A fitted model's guesses for possibly hypothetical materials (not first-principles results).

AgBSe$_2$ (space group C2/c), (13$\bar{1}$) slab, from the bulk band edges / ML-r2SCAN+rVV10 / ionization energy 5.28 eV
AgS$_3$SrY (space group C2/m) / ML-r2SCAN+rVV10 / electron effective mass m* 0.42 m₀
a-Ga$_{0.52}$Zr$_{0.48}$O$_x$ / ML-r2SCAN+rVV10 (remark: a learned potential made the glass) / formation energy -2.87 eV/atom
1L-MoSi$_2$N$_4$/Pt$_3$Sn(111) / ML-r2SCAN+rVV10 with HSE06 band edges (remark: this method failed a lab check) / electron barrier height 0.95 eV
Ba$_2$H$_6$PbS$_6$ (space group R$\bar{3}$) / ML-HSE / predicted bandgap 3.00 eV
Al$_4$Mn (space group Cm) / ML-r²SCAN / modulus of rigidity (G) 65 GPa
InAs$_{1-x}$Sb$_x$ (x = 0.1875)/In$_{0.625}$Ga$_{0.375}$As$_{0.4375}$Sb$_{0.5625}$, strained to GaSb (110) / ML-HSE06+SOC (remark: this method failed a lab check) / conduction band offset E$_c$(second layer) − E$_c$(first layer) 0.33 eV
Er$_5$Si$_3$/AlN(0001) / ML-r²SCAN / interface energy 1.53 J/m²
InAs0.625P0.375/In0.4375Ga0.5625As0.8125P0.1875 on GaAs(001) / ML-HSE06+SOC (remark: this method failed a lab check) / conduction band offset E$_c$(second layer) − E$_c$(first layer) 0.20 eV
SrCaSi(100) on a CdO(100) substrate / ML-r2SCAN+rVV10 (remark: this method failed a lab check) / separation work 1.33 J/m²
a-Mg-O-N (N/(N+O) = 0.17) / ML-r²SCAN (remark: a learned potential made the glass) / formation energy -2.23 eV/atom
Co$_2$F$_6$Li (space group P4$_2$nm) / ML-HSE / predicted bandgap 1.85 eV